ML estimates for real and hypothetical materials

Compound	Symmetry	System	Functional	Remark	Transition level ε(-1/0) measured from the VBM [eV]
Bi2AsS2	P-1, No. 2	point defect V_S	ML-DD-RSH-CAM	further charges may be stable	0.64
Zr6Ta2Te2O21	Pmmn, No. 59	point defect Mo_Ta	ML-r2SCAN+rVV10 with HSE06 band edges	further charges may be stable	3.28
KScTe2	I41/amd	As on Te's site	ML-r2SCAN with HSE06 band edges	further charges may be stable	0.19
BaCa2As2	Pnma	Ce on Ca's site	ML-HSE	further charges may be stable	1.85
BN	P6_3/mmc, No. 194	point defect Be_B	ML-r²SCAN	further charges may be stable	0.94
Cu2SiS3	Cc	N on S's site	ML-HSE	further charges may be stable	0.19
BaB2S4	P2_1/c, No. 14	point defect V_S	ML-r2SCAN with HSE06 band edges	further charges may be stable	2.54
C6H9NO5S	P21	interstitial O	ML-r2SCAN with HSE06 band edges	further charges may be stable	3.12
3C-AlN	-	point defect Ni_Al	ML-HSE	further charges may be stable	2.29
wurtzite-stannite Cu2ZnSnS4	-	point defect Sb_Sn	ML-HSE	further charges may be stable	0.95
YTaO4	P2/c	Zr on Y's site	ML-r2SCAN with HSE06 band edges	further charges may be stable	5.30
CaY2O4	Fd-3m	Li on Ca's site	ML-HSE	further charges may be stable	0.72